Na3WO4Cl (space group P4/nmm, no. 129) (temp. 300 K) was studied in ML-r2SCAN, where its isotopically pure lattice thermal conductivity equals 1.26 W/(m K). Within ML-r²SCAN+U, Ru(SeO3)2 (space group P2_1/c, no. 14) (remark: without LO-TO splitting) is found to have a highest zone-center phonon frequency of 830 cm⁻¹. Within ML-r²SCAN with HSE06's shift, glassy TiO2-ZrO2-Nb2O5-Al2O3 (41.9 mol% ZrO2, 12.8 mol% Nb2O5 and 3.5 mol% Al2O3, balance TiO2) (remark: a learned potential made the glass; this method failed a lab check) is found to have a predicted Tauc gap of 4.22 eV. Within ML-r2SCAN, Ni3As6Pt2Au (space group P-4, no. 81) is found to have a resistivity at 300 K of 38.1 μΩ cm. Within ML-r²SCAN+rVV10, glassy In0.4Ga0.39Zn0.21O1.395 (remark: a learned potential made the glass) is found to have a Young's modulus of 106 GPa. a tetragonal MoO2(101)/tetragonal Zr3Ge(100) stack was studied in ML-r²SCAN+rVV10 (remark: this method failed a lab check), where its work of separation equals 3.93 J/m². Within ML-r2SCAN, AmBiCl6 (space group P-3m1, no. 164) (temp. 300 K) is found to have an isotopically pure lattice thermal conductivity of 0.88 W/(m K). glassy SiO2-Y2O3-MgO (29.6 mol% MgO and 23.5 mol% Y2O3, balance SiO2) was studied in ML-HSE06 (remark: a learned potential made the glass), where its predicted gap with tail states equals 5.49 eV. vanadium difluoride (space group P-3m1, no. 164) was studied in ML-r²SCAN+U, where its formation energy equals -2.89 eV per atom. Within ML-HSE06, Ca2SnSiO4I2 (space group P-1, no. 2) is found to have a predicted band gap of 4.20 eV. Hf9B12Bi4 (space group P-62m) was studied in ML-r2SCAN, where its predicted band gap equals 0.00 eV. LuSc3CoB9O21 (space group R-3, no. 148) was studied in ML-r²SCAN+U, where its mean linear thermal expansion at 300 K equals 3.9 ppm/K. Within ML-r2SCAN, the (112) SrSi(AsO4)2 surface (space group C2/m, no. 12) (from the bulk band edges) is found to have an ionization potential of 8.44 eV. KSrBi (space group P-1, no. 2) was studied in ML-r²SCAN+rVV10, where its static dielectric constant equals 12.0. Within ML-RPBE, the (301) Ni8Sn surface (space group I4/mmm, no. 139) is found to have an adsorption energy of O by RPBE of 0.26 eV. Ti5TaIr2 (space group P-4m2, no. 115) was studied in ML-r2SCAN, where its shear modulus equals 57 GPa. Al with B in solid solution (700 K) was studied in ML-r2SCAN, where its free energy of segregation to grain boundaries equals -0.78 eV. Within ML-r2SCAN, La2Ni3RuIn4 (space group P-4m2, no. 115) is found to have a bulk modulus of 94 GPa. a cubic SrTl(110)/anti-K2NiF4-type Ca4P2O(001) stack was studied in ML-r²SCAN+rVV10 (remark: this method failed a lab check), where its work of separation equals 0.77 J/m². Within ML-r2SCAN, a pair of Rh_Zn and Zn_Rh antisite defects in Ac2ZnRhO6 (space group P2_1/c, no. 14) (charge: 0) is found to have an energy to exchange two nearby atoms of 0.62 eV. crystalline MoNb on amorphous HfO2 was studied in ML-r2SCAN (remark: a learned potential made the glass), where its unrelaxed work of separation equals 2.57 J/m². single-layer SnSe2 contacted by Cr(110) was studied in ML-r²SCAN+rVV10 with HSE06 band edges (remark: this method failed a lab check), where its electron barrier equals 0.53 eV. Within ML-HSE06, the (031) KNa7Co2O6 surface (space group Amm2, no. 38) (from the bulk band edges) is found to have an ionization potential of 3.04 eV. A Ba self-interstitial in Ba3GeS5 (space group I4/mcm, no. 140) was studied in ML-r²SCAN+rVV10 with HSE06 band edges (remark: further charges may be stable), where its transition level above valence band (+1/0) equals 2.22 eV. Rh in Cu at 900 K was studied in ML-r2SCAN, where its free energy of segregation to grain boundaries equals -0.13 eV. Within ML-r²SCAN+rVV10, glassy Zn0.47In0.35Sn0.18O1.355 (remark: a learned potential made the glass) is found to have a formation energy of -1.68 eV/atom. glassy Ge47Te40Sb13 was studied in ML-r²SCAN with HSE06's shift (remark: a learned potential made the glass; this method failed a lab check), where its predicted Tauc gap equals 0.34 eV. Within ML-r2SCAN, melt-quenched amorphous Fe72W14P10Ta4 (remark: a learned potential made the glass) is found to have a density of 10.04 g/cm³. The (101) surface of Zn2Ga3H2O2F10 (space group P21) (from the bulk band edges) was studied in ML-HSE06, where its ionization potential equals 9.38 eV. Within ML-r²SCAN+rVV10, amorphous Lu24As19Te57 (remark: a learned potential made the glass) is found to have a Young's modulus of 28.8 GPa. K2ZrTl2O10 (space group I-42d, no. 122) was studied in ML-r²SCAN+U, where its bulk modulus equals 53 GPa. glassy Si0.79Y0.21O1.52N0.25 was studied in ML-HSE06 (remark: a learned potential made the glass), where its predicted gap with tail states equals 4.94 eV.